Machine-learning estimates, not calculations

With ML-predicted HSE06, we obtain for one Ca atom in place of a host Hf atom with a single P atom replacing Hf as its nearest neighbour in monoclinic HfO2 a binding energy when E_F lies at the host's own trapped hole's level of 1.17 eV.

Calculations on the Sn_Si-F_i pair in zinc-blende SiGe (F-43m) (an ordered alloy) with ML-estimated HSE06 yield a binding energy (positive if they attract) (Fermi level at the valence band's top) of -0.01 eV.

With estimated HSE06, we obtain for the 1NN complex of an empty O lattice site with the Ta_Al substitutional defect in α-Al2O3 a stabilization energy of the pair in Ta_Al(0) + v_O(0) → Ta_Al–v_O(0) of 1.8 eV.

Calculations on As substituting for O and Ga on the Si sublattice on neighbouring sites in orthorhombic Si2N2O with ML-HSE06 yield an energy released by the reaction As_O(+1) + Ga_Si(0) → As_O–Ga_Si(+1) of 2.24 eV.

With ML-HSE06, we obtain for the Nb_Si substitutional defect adjacent to Ca substituting for Si in α-quartz SiO2 a complex binding energy, Ca_Si(-2) + Nb_Si(0) → Ca_Si–Nb_Si(-2) of 0.42 eV.

With surrogate HSE06, we obtain for a nearest-neighbor pair of a carbon atom occupying an oxygen site and an arsenic atom occupying an oxygen site in wurtzite BeO a complex binding energy for total charge +2 of 3.02 eV.

Calculations on substitutional tellurium on the nitrogen sublattice next to an extra, interstitial sodium atom in β-Si3N4 (P63/m) with ML-predicted HSE06 yield a binding energy for all-neutral constituents of 2.54 eV.

With ML-estimated HSE06, we obtain for an extra, interstitial Cr atom beside S replacing a Si atom in silicon a neutral binding energy of 1.4 eV.

Calculations on Mg on the Y sublattice immediately neighbouring one W atom in place of a host Y atom in bixbyite Y2O3 with ML-HSE06 yield a neutral complex dissociation energy of 3.98 eV.

With surrogate HSE06, we obtain for the Al_Zr substitutional defect in the first coordination shell of a single O vacancy in Hf0.5Zr0.5O2 in hafnia's polar orthorhombic form, with Hf and Zr in alternate (001) planes a binding energy (positive if they attract) (Al_Zr(-1) + v_O(0) → Al_Zr–v_O(-1)) of 0.18 eV.

Calculations on Li occupying one Zn site adjacent to the Sc_Ga substitutional defect in crystalline InGaZnO4, with Ga and Zn ordered in rows with ML-estimated HSE06 yield a binding energy of the complex formed via Li_Zn(0) + Sc_Ga(0) → Li_Zn–Sc_Ga(0) of 0.03 eV.

With surrogate HSE06, we obtain for Al on Ga's site next to Y on Ga's site in zinc-blende GaP a binding energy when E_F lies at the conduction band's bottom of 0.03 eV.

With estimated HSE06, we obtain for Ag on Ga's site next to B on Ga's site in wurtzite GaN a complex binding energy, Ag_Ga(-2) + B_Ga(0) → Ag_Ga–B_Ga(-2) of 0.35 eV.

Calculations on C occupying one O site as a nearest neighbour of a single S atom replacing O in wurtzite ZnO (P63mc) with ML-estimated HSE06 yield a binding energy of the pair in charge state +4 of 0.79 eV.

With ML-HSE06, we obtain for the Ti_Al substitutional defect directly beside one H atom in an interstitial position in wurtzite AlN a pair binding energy at total charge 0 of 1.43 eV.

Calculations on the nearest-neighbour pair of a single Fe interstitial and Cl on the O sublattice in monoclinic ZrO2 (P21/c) with ML-predicted HSE06 yield an energy gain upon Cl_O(+1) + Fe_i(+2) → Cl_O–Fe_i(+3) of -0.14 eV.

With surrogate HSE06, we obtain for Zr replacing a Ti atom paired with an extra, interstitial Mn atom in anatase TiO2 (I41/amd) a E_B (neutral) of 0 eV.

With ML-HSE06, we obtain for Sn on Si's site next to Sn on Si's site in 4H-SiC a binding energy with the Fermi level at mid-gap of -0.17 eV.

Calculations on As on In's site next to Ga on P's site in cubic InP (F-43m) with ML-estimated HSE06 yield a neutral binding energy of 1.93 eV.

Calculations on a nearest-neighbor pair of Zn on the Cd site and F replacing a Te atom in zinc-blende CdTe with ML-estimated HSE06 yield a fixed-charge binding energy (q = -1) of 0.06 eV.

With estimated HSE06, we obtain for substitutional Re on the In sublattice beside Hf at a Ga site in In0.5Ga0.5As, with In and Ga in alternate (001) planes (the real alloy is mostly random) a binding energy (positive if they attract) (between neutral defects) of 0.17 eV.

With ML-predicted HSE06, we obtain for the nearest-neighbour configuration of Ge substituting for In and Ca at a site normally held by In in bixbyite In2O3 (Ia-3) a binding energy in the neutral charge state of 2.54 eV.

With estimated HSE06, we obtain for sulfur in place of one oxygen atom next to a missing oxygen atom in rutile GeO2 a binding energy of the complex formed via S_O(0) + v_O(+2) → S_O–v_O(+2) of 0.78 eV.

With ML-HSE06, we obtain for a P_Mg substitution beside C substituting for O in MgO (Fm-3m) a binding energy associated with C_O(-2) + P_Mg(-1) → C_O–P_Mg(-3) of 1.51 eV.

Calculations on Al in place of one Ca atom paired with Na at a Ca site in fluorite CaF2 with ML-HSE06 yield a complex binding energy for total charge -2 of -0.23 eV.

Calculations on Mg occupying one C site as a nearest neighbour of substitutional Te on the C site in cubic diamond (C) with ML-HSE06 yield a binding energy at E_F = the conduction band's bottom of 2.16 eV.